Machine-learning estimates, not calculations

Formula & Symmetry & System & Theory & Result \\
\hline
4H-SiC & P63mc & Cd on C's site next to a vacancy of Si & surrogate HSE06 hybrid DFT & binding energy (positive if they attract) (Cd_C(+2) + v_Si(0) → Cd_C–v_Si(+2)) 5.01 eV \\
cubic ZnSe & - & carbon–carbon complex (C_Zn–Cᵢ) & ML-estimated HSE06 hybrid DFT & binding energy (positive if they attract) (between neutral defects) 2.48 eV \\